Estimates for ideal, clean interfaces

LiGa(110) with a Sr(0001) overlayer by surrogate r²SCAN+rVV10 -> ideal work of separation (W_sep) 1.26 J/m2
I41/amd Mo2N(001) on R-3m HgIn(01-12) by surrogate r²SCAN+rVV10 -> ideal work of separation (W_sep) 1.95 J/m2
FePt(001) with a ThRh₃(111) overlayer by surrogate r²SCAN+rVV10 -> ideal work of separation (W_sep) 4.11 J/m2
In(110) with a tetragonal MoO₂(001) overlayer by surrogate r²SCAN+rVV10 -> ideal work of separation (W_sep) 1.21 J/m2
I4/mmm Pt2Si(112) on Pm-3n V3Ge(110) by surrogate r²SCAN+rVV10 -> ideal work of separation (W_sep) 4.62 J/m2
Mo₅Si₃(110) with a V₃Si(100) overlayer by surrogate r²SCAN+rVV10 -> ideal work of separation (W_sep) 4.39 J/m2
I4/m Zr5Te4(110) on P-3m1 Ta2C(01-11) by surrogate r²SCAN+rVV10 -> ideal work of separation (W_sep) 1.84 J/m2
Mg(10-11) with a FePt(101) overlayer by surrogate r²SCAN+rVV10 -> ideal work of separation (W_sep) 2.83 J/m2